A fitted model's guesses for possibly hypothetical materials (not calculations).

ML-r²SCAN with hybrid band edges gives 1L MoS₂ covered by amorphous Sr₀.₆La₀.₄O₁.₂ (remark: a learned potential made the glass; this method failed a lab check) a conduction band offset (insulator relative to the semiconductor) of 3.27 eV.